Estimated by a model fitted to DFT

Compound	Symmetry	Case	Method	Result
monoclinic HfO2	P21/c	1NN complex of Re on the Hf sublattice with Y substituting for Hf	surrogate HSE06	complex binding energy for total charge -3 -0.38 eV
hexagonal GaN	-	complex of an extra F atom between lattice sites and Sr occupying one Ga site at nearest-neighbour separation	ML-HSE06	binding energy of the pair in charge state -1 0.98 eV
3C-SiC	-	substitutional Sn on the C sublattice diffusing with a C vacancy in charge state 0	ML-predicted r2SCAN	kinetic barrier to long-range diffusion 6.04 eV